ML estimates for real and hypothetical materials (not first-principles results).

With an ML model of the study of a defect (r2SCAN+rVV10, against HSE06's band edges), we obtain for a substitutional nitrogen impurity at the selenium site in Cd₃SeTe₂ (Cc, monoclinic) (remark: further charges may be stable) a ΔH_f of the defect at E_F = E_VBM + E_g/2 in its most favorable growth limit of 2.7 eV.
With ML-r2SCAN+U, we obtain for a Mg₂O₈SiSr₄(0001) slab (R3̄m, rhombohedral) an ionization energy of 4.1 eV.
Calculations on Al₀.₆Ti₀.₄O₁.₇ on top of SiGe with ML-r2SCAN with hybrid band edges, after melting in r2SCAN (remark: this method failed a lab check) yield a band offset CBM(Al₀.₆Ti₀.₄O₁.₇) − CBM(SiGe) of 1.0 eV.
Calculations on K2W2O7 (P21/c) with ML-r2SCANh (remark: without LO-TO splitting) yield a highest optical phonon frequency at Γ of 976 cm-1.